# A fitted model's guesses for materials that may not exist (not simulated directly)

## M-type HoTaO4, native Ho interstitial, in the growth limit that most favours this defect
ML-r²SCAN with HSE06 band edges results
remark: further charges may be stable
formation energy with Fermi level in mid gap: 2.48 eV

## a-Co72P3Si5Ta20
ML-r²SCAN results
remark: a learned potential made the glass
density: 11.08 g/cm³